Surrogate-model predictions

Crystal	Functional	Remark	Ideal work of separation (W_sep) [J m-2]
α-Ti3SiC2(0001) deposited on hexagonal Na3Sb(10-10)	surrogate r2SCAN+rVV10	this method failed a lab check: work of separation	1.3
I4/mmm In(001) on Fddd RuAl2(111)	surrogate r2SCAN+rVV10	this method failed a lab check: work of separation	1.8